Neither calculated nor measured, every value below is a machine-learned model's estimate of what the named method would find. Some random noise has been added.

For a single O interstitial and the H_O substitutional defect in adjacent positions in the wurtzite BeO lattice, surrogate HSE06 gives the pair dissociation energy (energy needed to split the neutral pair into isolated neutral defects) as about 5.4 eV.
The surrogate HSE06 value of the pair stabilization energy (energy saved by combining two neutral defects into a neutral complex) for a defect pair in ZrO2 (P21/c) with the Fe_i defect next to N occupying one O site is about 3.9 eV.
Question: For the B_i defect and an interstitial F atom side by side in Ge (Fd-3m), what is the pair binding energy (neutral charge states, negative if unbound) in surrogate HSE06? Answer: about 2.0 eV.
Turning to the nearest-neighbour configuration of the Co_i defect and a single N interstitial in SiGe, ordered as zinc blende (the real alloy is random) (remark: all defects neutral), the surrogate HSE06 defect-defect binding energy amounts to 1.6 eV.
Estimated dopant segregation energy (positive if the dopant prefers the semiconductor interior to every interface site) for one W atom in an interstitial position at the junction of Os (hcp) and Si(001) (remark: an idealized interface) (surrogate r2SCAN): about -2.73 eV.
Modelling Cr(110)/Y2O3(110) (bixbyite structure) with a sheet density of 7.6e14 B atoms per cm² between film and substrate (remark: not checked against measurements) with surrogate r2SCAN, one finds that the relaxed work of separation (impurity left on the energetically preferred surface) is 1.6 J/m2.
Surrogate HSE06 puts the binding energy (cost of moving the two defects far apart, all species neutral) for one Fe atom in place of a host Ga atom directly beside an extra Fe atom between lattice sites in wurtzite GaN at 1.71 eV.
In the surrogate HSE06 description of a defect pair in Si3N4 (P63/m) with an interstitial Mn atom next to an interstitial Ag atom, the binding energy (energy released when two neutral defects form a neutral pair) is about 0.72 eV.
